Estimates for ideal, clean interfaces

Task: estimate the ML-r2SCAN+rVV10 result for Pnma NiSi(001)/Fd3̄m YNi₂(100).
Answer: interface separation energy 3.7 J/m2

Task: estimate the ML-r2SCAN+rVV10 result for F-43m CdS(110) on P21/c La2SiO5(10-1).
Answer: interface separation energy 0.82 J/m2

Task: estimate the ML-r2SCAN+rVV10 result for Fd3̄m C(100)/Cmc2₁ Gd₃GaO₆(110).
Answer: interface separation energy 1.69 J/m2

Task: estimate the ML-r2SCAN+rVV10 result for Fd3̄m YNi₂(100)/F4̄3m BN(100) (remark: this method failed a lab check: work of separation).
Answer: interface separation energy 3.28 J/m2

Q: What does ML-r2SCAN+rVV10 give for Fm-3m Cu(100) on Ama2 Sr2SnS4(100) (remark: this method failed a lab check: work of separation)?
A: The interface separation energy is 0.98 J/m2.

Task: estimate the ML-r2SCAN+rVV10 result for Fm3̄m PtIn₂(110)/Pm3̄n V₃Si(100).
Answer: interface separation energy 2.7 J/m2

Q: What does ML-r2SCAN+rVV10 give for Pa3̄ SrN₂O₆(100)/P3̄m1 Pr₂O₂S(011̄1)?
A: The interface separation energy is 0.54 J/m2.

Task: estimate the ML-r2SCAN+rVV10 result for the interface between Au(111) and N-terminated Ti₃AlN(111) (remark: this method has passed no lab check, and failed one on pairs that react).
Answer: work of interfacial separation per unit area 2.23 J/m2

Task: estimate the ML-r2SCAN+rVV10 result for P6₃/mmc Hf(101̄1)/C2/c SrGa₄O₇(110) (remark: this method failed a lab check: work of separation).
Answer: interface separation energy 3.02 J/m2

Task: estimate the ML-r2SCAN+rVV10 result for Pm3̄m SrTiO₃(100)/P4̄m2 AlGaAs₂(100) [zincblende (110)].
Answer: interface separation energy 1 J/m2

Task: estimate the ML-r2SCAN+rVV10 result for Pm3̄m TiRe(111)/R3̄m B₁₃C₂(0001).
Answer: interface separation energy 5.89 J/m2

Q: What does ML-r2SCAN+rVV10 give for P63/mmc Ru(10-11) on C2/c BiVO4(010) (remark: this method failed a lab check: work of separation)?
A: The interface separation energy is 1.61 J/m2.